Calculated results with some random noise added

When Al on Hf's site next to In on Hf's site in monoclinic HfO2 [P21/c] is calculated with approximate HSE06, the pair binding energy (EF at the CBM, positive = bound) is 0.09 eV.
We ran approximate HSE06 on N_i–Al_Ga in alpha-GaN and found that its (1+/2+) CTL above the VBM is 0.69 eV.